Approximate values from a learned model for possibly hypothetical materials (not first-principles results).

| Formula | Symmetry | Case | Functional | Remark | Result |
|---|---|---|---|---|---|
| Ni2MoO5 | P21/c | - | ML-DFT (r2SCAN) | - | shear modulus of elasticity 57 GPa |
| Cs3Ga2As2 | R-3m, #166 | (11-23) facet | ML-r²SCAN+rVV10 | - | work function φ 2.15 eV |
| amorphous Se76Sc24 oxynitride with 28% N | - | - | ML-DFT (r2SCAN) | a learned potential made the glass | per-atom formation energy -1.59 eV atom⁻¹ |
| YPO4 | Fdd2, #43 | - | ML-hybrid DFT (HSE06) | - | estimated band-gap energy 7.61 eV |
| Ca8Zr16Al7Si | P-6m2 | (40-41) surface | ML-DFT (r2SCAN) | - | surface energy σ 1.22 J/m^2 |
| Sc3HgS | Pnma | - | ML-r²SCAN+rVV10 | - | shear modulus of elasticity 49.0 GPa |
| Re(0001)/Al-terminated AlB2(0001) | - | - | ML-r²SCAN+rVV10 | this method failed a lab check | interfacial cleavage energy 4.17 J/m^2 |
| LiScMo6S17 | F-43m, #216 | - | ML-hybrid DFT (HSE06) | - | estimated band-gap energy 0.98 eV |